Rough figures, taken from calculations and perturbed at random.

We report the approximate r2SCAN+rVV10 with HSE06 band edges Ev(Si2N2O) - Ev(CaIn2P2) for a Si2N2O (110)/CaIn2P2 (0001) stack as -2.1 eV.
The approximate HSE value of the binding energy Eb for Fermi energy at mid-gap (positive means attraction) for substitutional yttrium on the hafnium site adjacent to substitutional scandium on the hafnium site in HfO2 (hafnia) (Pca21) is -0.4 eV.
Result for an AlAs (100)/Pb2ZrTiO6 (110) [perovskite (100)] stack, approximate r2SCAN+rVV10 with HSE06 band edges level, Ec(AlAs) - Ec(Pb2ZrTiO6): 1.39 eV.
We report the approximate HSE dopant energy in bulk In0.5Ga0.5As relative to bulk InP for Zn_Ga or Zn_In at the In0.5Ga0.5As/InP(001) interface (1.43 x 10^14 cm^-2) as -0.33 eV.
Applied to substitutional phosphorus on the silicon site adjacent to substitutional carbon on the nitrogen site in Si2N2O (disilicon dinitride oxide) (Cmc21), approximate PBE0 gives the binding energy Eb for C_{N}[-] + P_{Si}[-] -> (C_{N}-P_{Si})[2-] (positive means attraction) as about -0.29 eV.
Next is a Σ5 twist boundary on the (100) plane of copper in its second configuration, with the compressed atomic site left vacant, where approximate LDA (VASP, on a learned potential's structure) puts the mean segregation energy ΔE_seg per point defect at about -0.27 eV.
Next is substitutional oxygen on the nitrogen site adjacent to substitutional gallium on the aluminum site in AlN (aluminum nitride), where approximate r²SCAN puts the lowest energy found at a separation of 3.64 Å relative to the nearest-neighbor pair (charge state +1) at -0.16 eV.
The predicted Ev(LaAl0.5Sc0.5O3) - Ev(La0.5Y0.5Al0.5Sc0.5O3) for the LaAlxSc1−xO3 (x = 0.5)/La0.5Y0.5Al0.5Sc0.5O3 heterojunction on a (001) La0.5Y0.5Al0.5Sc0.5O3 substrate, using approximate dielectric-dependent hybrid + SOC, is about 0.07 eV.
Checked the approximate r2SCAN+rVV10 with HSE06 band edges Ec(Mo0.25W0.75Se2) - Ec(ZrSe2) for a MoxW1−xSe2 (x = 0.25)/ZrSe2 heterobilayer and got 1.35 eV.
